Learned estimates of DFT results for materials that may not exist (not simulated directly).

Na3U2HfN6 in C2/m by ML-DFT-HSE06 → estimated E_g 2.14 eV
Zr2SiAsTe2 (2L) by ML-r2SCAN+rVV10 (remark: this method failed a lab check) → work of adhesion (W_ad) 0.412 J/m2